These calculated values have been blurred a little, so none is exact.

For reference, the approximate r²SCAN metastable E(0/−) - E_VBM for a nearest-neighbor N_O–Si_Y pair in cubic yttrium oxide is about 4.37 eV.
We report the approximate HSE06 association energy (neutral pair from neutral constituents, positive = bound) for a nearest-neighbor Hᵢ–Hᵢ pair in tetragonal tin monoxide as 1.22 eV.
Next is a nearest-neighbor S_P–Zn_In pair in indium phosphide (InP), where approximate HSE06 puts the association energy (neutral pair from neutral constituents, positive = bound) at about 1.94 eV.
Within the approximate r²SCAN approximation, the valence band offset ΔEv (positive if lower in Si) for the interface of GaP on Si(001) takes the value about -0.88 eV.
Next is S substituting for Si in plane 3 (site 2, 4 Si neighbors) at the a-Ti₀.₅₀Si₀.₅₀/Si interface, sample 21, where approximate r²SCAN (VASP, relaxed, k points: 4) puts the energy change on segregation from the bulk at about -1.65 eV.
For the valence band offset ΔEv (positive if lower in the top layer) of BiOCl on HfSe2 (remark: this method failed a lab check: barrier for holes), approximate r²SCAN+rVV10 with HSE06 band edges yields about 2.39 eV.
We consider a nearest-neighbor S_P–Se_P pair in indium phosphide (InP), for which the approximate HSE06 association energy (neutral pair from neutral constituents, positive = bound) is about -0.40 eV.
Within approximate r²SCAN (VASP, relaxed, k points: 4, spin orbit: False), the energy change on segregation from the bulk for P for Si in plane 5 (site 1, with 4 Si as neighbours) at a contact of amorphous Hf0.50Si0.50 on Si, sample 2 comes to -0.09 eV.
Approximate HSE06 predicts the E(2+/0) - E_VBM for a nearest-neighbor F_O–F_O pair in theta-alumina to be 5.4 eV.
We report the approximate r²SCAN migration barrier for 3D percolation for diffusion of the W_Ti-Va_Ti complex in titanium nitride (TiN) as about 3.96 eV.
With exchange and correlation described by approximate HSE06, the association energy (neutral pair from neutral constituents, positive = bound) for a nearest-neighbor La_Hf–N_O pair in zircon-type hafnium silicate is 1.2 eV.
